A fitted model's guesses for known or invented materials (not simulated directly)

Within ML-HSE06, on the structure from r2SCAN+U, As4 Ni1 O11 Si1 Ti1 [P1] is found to have an electronic permittivity of 3.4.

Within ML-HSE06, Nd1 O8 Rb1 W2 [C2/c] is found to have an electronic permittivity of 3.8.